Machine-learning estimates, not calculations

crystal & space group & system & functional & result \\
\hline
wurtzite GaN & - & complex of a vacancy on the gallium site and a lithium interstitial & estimated HSE06 & fixed-charge binding energy for v_Ga(0) + Li_i(+1) → v_Ga–Li_i(+1) 1.09 eV \\
zinc-blende GaP & - & Al on Ga's site next to Sr on Ga's site & ML-predicted HSE06 & energy gain upon Al_Ga(0) + Sr_Ga(+1) → Al_Ga–Sr_Ga(+1) 0.15 eV \\
HfZrO4 & Pc & Fe_Zr-Si_Hf pair, an ordered alloy & ML-HSE06 & binding energy (positive if they attract) (Fe_Zr(-2) + Si_Hf(0) → Fe_Zr–Si_Hf(-2)) 0.36 eV \\
wurtzite AlN & - & Ta occupying one Al site as a nearest neighbour of K at an interstitial site & estimated HSE06 & binding energy (Fermi level at mid-gap) -0.9 eV \\
crystalline InGaZnO4, with Ga and Zn ordered in rows & - & vacancy of O next to interstitial Be & ML-HSE06 & binding energy of the pair in charge state +4 -1.07 eV \\
diamond-cubic Ge & - & extra Be atom between lattice sites and a single Sn atom replacing Ge on neighbouring sites & ML-estimated HSE06 & binding energy (positive if they attract) (between neutral defects) 0.16 eV \\
rhombohedral LaAlO3 & R-3c & iron interstitial beside indium substituting for lanthanum & ML-estimated HSE06 & pair binding energy for a Fermi level at the valence band's top 0.56 eV \\
4H-SiC & - & nearest-neighbor pair of Ta replacing a Si atom and B in place of one C atom & ML-predicted HSE06 & binding energy of the complex formed via B_C(-1) + Ta_Si(+1) → B_C–Ta_Si(0) 0.95 eV \\
sphalerite (ZnS) & - & complex of substitutional Ag on the Zn sublattice and Ge in place of one Zn atom & ML-estimated HSE06 & Fermi-level-dependent binding energy at the valence band's top 0.33 eV \\
bixbyite In2O3 & Ia-3 & 1NN complex of interstitial Mn with Hf occupying one In site & ML-estimated HSE06 & pair binding energy at total charge +2 -0.29 eV \\
zinc-blende SiGe & - & nearest-neighbour pair of Mg substituting for Ge and Ga substituting for Si, an ordered alloy & surrogate HSE06 & binding energy when E_F lies at the valence band's top 0.64 eV \\
c-boron nitride & - & defect pair of S replacing N and vanadium at an interstitial site & ML-HSE & binding energy (positive if they attract) (S_N(+1) + vanadium_i(0) → S_N–vanadium_i(+1)) 0.51 eV \\